Compound; Space group; System; Theory; Remark; Result
hexagonal La3CuGeSe7; P63; Au at the Se position; ML-r2SCAN+rVV10 with HSE06 band edges; further charges may be stable; transition level ε(-1/0) measured from the VBM 1.07 eV
Zr-terminated orthorhombic perovskite-type CaZrO3 (010)–Ag (001) interface; -; -; ML-r2SCAN+rVV10; this method failed a lab check; reversible work per unit area to separate the interface into two free surfaces 0.95 J m⁻²
tetragonal Mg2AlInB8; P-4m2; (112) slab; ML-r2SCAN+rVV10; -; surface energy 1.86 J m⁻²
In0.625Ga0.375As0.8125P0.1875/InxGa1−xAs (x = 0.6875) interface, pseudomorphic on In0.6875Ga0.3125P(001); -; -; ML-HSE06 with spin–orbit coupling; this method failed a lab check; valence band step from the second layer to the first layer -0.12 eV
monoclinic NaPr2OsO6; P21/c; -; ML-r²SCAN; -; effective mass of holes 5.2 m₀
Ca2Sn; Fm-3m; temperature: 300; ML-r²SCAN; -; r2SCAN-BTE orientationally averaged lattice thermal conductivity at 300 K in the isotopically pure limit 5.8 W/(m·K)
cubic Nb9GaIr6Au2; F-43m; -; ML-r²SCAN; -; modulus of elasticity in shear 70 GPa
rhombohedral LiAl2Mo3O8; R-3m; -; ML-r2SCAN+U and HSE06; -; static ε_r 9.5
tetragonal CaAs2S2F4; I4/mmm; -; ML-r²SCAN; -; predicted VBM–CBM gap 1.34 eV
monoclinic Ta2Zn14Cu7SnRh12; Cm; -; ML-r²SCAN; -; E_form -0.34 eV/atom
triclinic Sc18Mo2PoO36; P-1; -; ML-r2SCAN, quasi-harmonic to first order; -; α_V/3 at 300 K (r2SCAN) 7.6 ppm/°C
Ba0.5Ca0.5Zr0.75Sn0.25O3/BiScO3 interface, pseudomorphic on PbHf0.75Ti0.25O3(001); -; -; an ML model of a dielectric-dependent hybrid with spin–orbit coupling; this method failed a lab check; conduction band step from the first layer to the second layer -1.21 eV
1L-PtSe2 in contact with Pd (110); -; -; ML-r2SCAN+rVV10; -; unrelaxed work of adhesion 1.77 J m⁻²
tetragonal Nd2CoO4; I4/mmm; (103) slab; ML-r²SCAN; 4f levels left out; ionisation energy 4.65 eV
orthorhombic LaCo4Al; Cmmm; -; ML-r²SCAN; -; E_form -0.12 eV/atom
Ti3Rh5 on ZnO(0001); -; -; ML-r2SCAN with HSE06 band edges; this method failed a lab check; Φ_Bn -0.66 eV
perovskite CaSnO3 (001)/cubic BaSnO3 (100) interface, fit 3; -; -; ML-r2SCAN+rVV10; this method failed a lab check; work per unit area to separate the interface into two free surfaces 2.06 J m⁻²
orthorhombic F5In; Cmmm; (010) slab; ML-r²SCAN; -; surface energy 0.18 J m⁻²
interface between Ni and H-terminated diamond (110); -; -; ML-r2SCAN with HSE06 band edges; this method failed a lab check; Φ_Bn 4.91 eV
amorphous Sn45Ge28Te27 oxide; -; -; ML-r2SCAN+rVV10; a learned potential made the glass; Young's modulus 76 GPa
amorphous Si91B5Fe4 oxynitride with 76% N; -; -; ML-r2SCAN+rVV10; a learned potential made the glass; volumetric mass density 2.98 g/cm³
orthorhombic Zr3SiC; Cmcm; -; ML-r²SCAN; -; average linear thermal expansion coefficient at 300 K 6.5 ppm/°C
rhombohedral La3YO6; R-3; N at the O position; ML-HSE06; further charges may be stable; transition level ε(-1/0) measured from the VBM 2.28 eV
amorphous Al0.7Si0.27P0.03O1.67; -; -; ML-r2SCAN+rVV10; a learned potential made the glass; volumetric mass density 2.86 g/cm³